Rough figures, taken from calculations and perturbed at random

approximate HSE06 predicts that an O_N substitution paired with S at a N site in wurtzite GaN has a defect-pair binding energy for O_N(+1) + S_N(+1) → O_N–S_N(+2) of -0.6 eV.
approximate HSE06 predicts that Mg on the B sublattice and C occupying one N site side by side in bulk hexagonal BN (remark: C_N–Mg_B(-2) has rearranged away from the named sites) has a binding energy with the Fermi level at mid-gap of 0.55 eV.
approximate HSE06 gives a complex of Al on the Hf site and F on the O site in monoclinic HfO2 (remark: the host may rearrange around Al_Hf–F_O(+2); the host may rearrange around Al_Hf(+1)) an association energy for Al_Hf(+1) + F_O(+1) → Al_Hf–F_O(+2) of 0.16 eV.
approximate HSE06 predicts that a nearest-neighbor pair of the O vacancy and P at a Si site in zircon-type ZrSiO4 has a fixed-charge binding energy for P_Si(+1) + v_O(+2) → P_Si–v_O(+3) of -0.73 eV.
approximate HSE06 predicts that Mg on Al's site next to Zr on Al's site in wurtzite AlN has a binding energy (positive if they attract) (between neutral defects) of 4.83 eV.
approximate HSE06 predicts that a complex of substitutional zinc on the aluminum sublattice and a V_Al vacancy in alpha-Al2O3 in R-3c (remark: Zn_Al–v_Al(-4) may not be converged; Zn_Al–v_Al can rearrange into a lower defect; v_Al can rearrange into a lower defect) has a binding energy at E_F = the conduction band's bottom of -1.26 eV.
approximate HSE06 gives the nearest-neighbour pair of the As_Si substitutional defect and the Te_Si substitutional defect in silicon a fixed-charge binding energy for As_Si(+1) + Te_Si(0) → As_Si–Te_Si(+1) of 0.75 eV.
approximate HSE06 gives the V_Si-H_i pair in beta-Si3N4 (remark: the host may rearrange around v_Si–H_i(-1); v_Si can rearrange into a lower defect) a defect-pair binding energy for v_Si(-2) + H_i(+1) → v_Si–H_i(-1) of 2.91 eV.
approximate HSE06 predicts that a nearest-neighbor pair of a fluorine atom at an interstitial site and tin in place of one germanium atom in diamond-cubic Ge has a binding energy (positive if they attract) (Sn_Ge(0) + F_i(-1) → Sn_Ge–F_i(-1)) of 0.24 eV.
approximate HSE06 predicts that H at an interstitial site and the V_O defect on neighbouring sites in C-type Y2O3 has an energy released by the reaction v_O(0) + H_i(-1) → v_O–H_i(-1) of 0.08 eV.
approximate HSE06 gives the F-on-O substitution adjacent to P substituting for Si in HfSiO4 in I41/amd (remark: some electrons of F_O–P_Si(-6) may be the host's own; F_O–P_Si(-6) may not be converged; the host may rearrange around F_O–P_Si(-6); the host may rearrange around F_O(-1); some electrons of P_Si(-5) may be the host's own; P_Si(-5) may not be converged) a fixed-charge binding energy for F_O(-1) + P_Si(-5) → F_O–P_Si(-6) of 1.3 eV.
approximate HSE06 predicts that a complex of F on the O site and a Nb_Ti substitution in rutile TiO2 (remark: sensitive to the host's soft mode) has a neutral binding energy of -0.02 eV.